Task: estimate the ML-RPBE result for the F1 Mg3 N1 O1 Se3 Y2 (11-3) surface (P2_1/m).
Answer: DFT-RPBE adsorption energy E_ads of H -0.27 eV

Q: What does ML-r2SCAN+rVV10 give for amorphous Te49Bi38Nb8Co5 oxide (remark: a learned potential made the glass)?
A: The Young's modulus is 44.7 GPa.

Q: What does ML-r2SCAN+rVV10 give for the ZrIr3(100)/cesium lead chloride (100) interface, lattice match 3 (remark: this method failed a lab check)?
A: The ideal work of separation (W_sep) is 1.36 J/m2.

Task: estimate the ML-DFT (r2SCAN) result for the O4 Pa1 Y1 (112) surface (I4_1/amd).
Answer: ionization energy 6.64 eV

Task: estimate the ML-DFT (r2SCAN) result for O6 Sc2 Si1 Sr1 (Pnma).
Answer: predicted bandgap energy 4.82 eV

Task: estimate the ML-r2SCAN+rVV10 result for amorphous As47P8S45 (remark: a learned potential made the glass).
Answer: dens. 3.34 g cm⁻³

Q: What does ML-r2SCAN+rVV10 give for C49-type titanium disilicide (001) covered by cobalt(0001) (remark: this method failed a lab check)?
A: The separation work is 3.97 J/m2.

Task: estimate the ML-r2SCAN+rVV10 result for non-crystalline Zn25.5Hf13.4Sn2.9O58.2 (remark: a learned potential made the glass).
Answer: energy of formation ΔEf -2.41 eV per atom

Q: What does ML-DFT (r2SCAN) give for Lu2 O5 Ti1 (Pnma) (remark: without LO-TO splitting)?
A: The highest-frequency Γ mode without LO–TO splitting is 847 cm^-1.

Task: estimate the ML-DFT (r2SCAN) result for the Ca1 Ga4 Sn1 (10-11) surface (P6/mmm).
Answer: E_vac − EF 3.94 eV

Task: estimate the ML-r2SCAN+U result for As2 Ba2 Ni1 O8 (P-1).
Answer: bulk modulus 62 GPa

Task: estimate the ML-r2SCAN+rVV10 result for non-crystalline Al28.2Nb6Sc3.4O62.4 (remark: a learned potential made the glass).
Answer: Young's modulus 144 GPa